Neural-network predictions for known or invented materials (not simulated directly)

ML-HSE06+SOC predicts that the junction between Si<sub>0.875</sub>Ge<sub>0.125</sub> and InAs (substrate: Si(001)) (remark: this method failed a lab check) has an electron barrier from the first layer into the second of -0.3 eV. ML-r²SCAN+rVV10 gives monoclinic Cs<sub>2</sub>Ga<sub>2</sub>TeS<sub>3</sub> in Cm a mean electron effective mass of 0.6 electron masses. ML-r²SCAN+rVV10 with HSE06 band edges gives Li(110) on PbF2(110) (fluorite structure) an electron barrier of 1.4 eV. ML-r²SCAN gives orthorhombic SrBr<sub>2</sub>·H<sub>2</sub>O in Pnma a static dielectric constant of 9. ML-r²SCAN predicts that trigonal CuCo<sub>4</sub>Ca in P3m1 has a shear modulus of 43 GPa. ML-r²SCAN+rVV10 with HSE06 band edges gives Im-3m Ta(110) on P-3m1 Ag2BaS2(0001) (remark: this method failed a lab check) an electron barrier of 0.0 eV. ML-r²SCAN+rVV10 gives Cu2SrTe3 in Cc a formation energy of -0.6 eV per atom. ML-r²SCAN+U, with HSE06's ε∞ predicts that triclinic BeFeOsWO<sub>8</sub> in P1 has a static dielectric constant of 32. ML-r²SCAN gives a-Fe–Ta–Si–B (54 at.% Fe, 7 at.% Ta, 26 at.% Si and 13 at.% B) (remark: a learned potential made the glass) a density of 7.5 g/cm³. ML-HSE06 gives orthorhombic Nd<sub>3</sub>VO<sub>6</sub> in Cmc2<sub>1</sub> an electronic permittivity of 4.1. ML-r²SCAN+rVV10 predicts that monoclinic Rb<sub>2</sub>Ga<sub>3</sub>SiTe<sub>4</sub>Se<sub>2</sub> in C2/m has a mean electron effective mass of 0.5 electron masses. ML-r²SCAN+rVV10 with HSE06 band edges predicts that F-43m YPtSb(100) on I-4 ZnGa2Te4(100) has a valence offset (film less substrate) of 0.9 eV. ML-r²SCAN+rVV10 with HSE06 band edges gives 1T-TaS<sub>2</sub>/1L GeS (remark: this method failed a lab check) an electron barrier of 1.9 eV. ML-r²SCAN predicts that the interface between PdGe and GaN (10-10) has an interface energy of 1.6 J/m². ML-r²SCAN+rVV10 gives the neutral Nb vacancy in hexagonal Li<sub>2</sub>ScMnNb<sub>3</sub>S<sub>9</sub> in P6<sub>3</sub>22 (Nb-rich) a formation energy of 5.7 eV. ML-r²SCAN+rVV10 predicts that a film of Au (001) on YVO<sub>4</sub> (110) (zircon type) (remark: this method failed a lab check) has a work of separation of 0.5 J/m². ML-r²SCAN gives the Pd<sub>3</sub>Al/ZrO<sub>2</sub> interface, interfacial oxygen 2 nm⁻² (remark: a learned potential made the glass; this method failed a lab check) an effective work function of 4.7 eV. ML-r²SCAN with HSE06 band edges predicts that Sr vacancy in Sr2Ca2Hf3O10 in I4/mmm (in the growth that favours it most) (remark: further charges may be stable) has a formation energy with Fermi level in mid gap of -0.3 eV. ML-r²SCAN+rVV10 gives tetragonal Ra<sub>2</sub>SrSc<sub>2</sub>O<sub>6</sub> in I4/mmm a shear modulus of 51 GPa. ML-r²SCAN gives tetragonal YFeRuSi<sub>2</sub> in I-4m2 a plasma frequency of 2.8 eV. ML-r²SCAN predicts that a (014)-oriented monoclinic Cs<sub>5</sub>SnBi<sub>2</sub>P surface in P2<sub>1</sub>/c has an ionization potential of 2.0 eV. ML-RPBE gives a (112)-oriented tetragonal Au<sub>4</sub>Ga<sub>3</sub>Zn surface in I4/mmm an adsorption energy of H by RPBE of 0.3 eV. ML-r²SCAN+rVV10 predicts that orthorhombic AgGe<sub>4</sub>Te<sub>7</sub> in Pmn2<sub>1</sub> has an estimated band gap of 0.0 eV. ML-RPBE predicts that a (111)-oriented cubic VIr<sub>7</sub> surface in Fm-3m has an adsorption energy of H by RPBE of -0.4 eV.